Surrogate-model predictions

baddeleyite-type HfO2, nitrogen on the oxygen site neighboring arsenic on the hafnium site (N_{O}–As_{Hf}); estimated DFT-HSE06 (remark: shallow levels aren't counted); charge-state transition level (2-/0) referenced to the VBM: 3.83 eV
InGaZnO4 in P2/m, Sc on Zn's site next to Si on Ga's site, an ordered alloy; surrogate DFT-HSE06; binding energy ((Sc_{Zn}-Si_{Ga})^{2+} formed from Sc_{Zn}^{+} + Si_{Ga}^{+}, energy released on pairing): -0.19 eV
diamond cubic Si in Fd-3m, interstitial N next to interstitial Ni; ML-predicted DFT-HSE06; binding energy ((N_{i}-Ni_{i})^{0} formed from N_{i}^{0} + Ni_{i}^{0}, energy released on pairing): 0.76 eV
SiC in F-43m, Au migration by the vacancy mechanism, 3C, on C's site, paired with a vacancy of C, charge -1; ML-predicted DFT-HSE06; migration barrier: 5.16 eV
zinc-blende InP in F-43m, Ca on In's site next to interstitial Cr; ML-predicted DFT-HSE06 (remark: shallow levels aren't counted); charge-state transition level (0/+) referenced to the VBM: 0.8 eV
wurtzite GaN in P63mc, Br on N's site next to interstitial C; ML-predicted DFT-HSE06 (remark: shallow levels aren't counted); charge-state transition level (0/+) referenced to the VBM: 2.8 eV
low quartz (SiO2), interstitial silicon neighboring an oxygen vacancy (Si_{i}–V_{O}); ML-DFT-HSE06; binding energy ((V_{O}-Si_{i})^{0} formed from V_{O}^{0} + Si_{i}^{0}, energy released on pairing): 1.89 eV
cubic BAs, copper at an interstitial site neighboring scandium on the boron site (Cu_{i}–Sc_{B}); surrogate DFT-HSE06; binding energy ((Sc_{B}-Cu_{i})^{+} formed from Sc_{B}^{0} + Cu_{i}^{+}, energy released on pairing): 0.43 eV
w-AlN, hydrogen at an interstitial site neighboring bromine on the nitrogen site (H_{i}–Br_{N}); ML-predicted DFT-HSE06; binding energy (neutral defects, energy released on pairing): 2.89 eV
hexagonal La2O3 in P-3m1, Al on La's site next to Cl on O's site; estimated DFT-HSE06; binding energy ((Al_{La}-Cl_{O})^{3+} formed from Al_{La}^{0} + Cl_{O}^{3+}, energy released on pairing): 1.17 eV
β-Ga2O3 in C2/m, Li on Ga's site next to interstitial Ga; ML-estimated DFT-HSE06; binding energy ((Li_{Ga}-Ga_{i})^{3+} formed from Li_{Ga}^{0} + Ga_{i}^{3+}, energy released on pairing): 2.19 eV
alpha-Al2O3, potassium at an interstitial site neighboring cobalt at an interstitial site (K_{i}–Co_{i}); ML-estimated DFT-HSE06; binding energy (neutral defects, energy released on pairing): 1.89 eV
monoclinic ZrO2 in P21/c, no. 14, silicon on the zirconium site neighboring phosphorus on the oxygen site (Si_{Zr}–P_{O}); ML-estimated DFT-HSE06 (remark: shallow levels aren't counted); charge-state transition level (5+/7+) under the CBM: 3.98 eV
cubic Y2O3 in Ia-3, Cl on O's site next to S on O's site; ML-predicted DFT-HSE06 (remark: shallow levels aren't counted); charge-state transition level (0/+) referenced to the VBM: 5.02 eV
rutile SnO2 in P42/mnm, no. 136, strontium on the tin site neighboring chlorine on the oxygen site (Sr_{Sn}–Cl_{O}); estimated DFT-HSE06; binding energy ((Cl_{O}-Sr_{Sn})^{-} formed from Cl_{O}^{+} + Sr_{Sn}^{2-}, energy released on pairing): 1.33 eV
2H-MoS2, scandium on the molybdenum site neighboring lanthanum on the molybdenum site (Sc_{Mo}–La_{Mo}); ML-DFT-HSE06 (remark: shallow levels aren't counted); charge-state transition level (2-/-) referenced to the VBM: 1 eV